1. P63/mmc Ti(10-10) on C2/c Bi2Ti4O11(100): ML-r2SCAN+rVV10 with HSE06 band edges (remark: this method failed a lab check) electron barrier 0.33 eV
2. Fm-3m Co2MnGe(100) on I-42m Zr3GeO8(001): ML-r2SCAN+rVV10 with HSE06 band edges (remark: this method failed a lab check) electron barrier 1.62 eV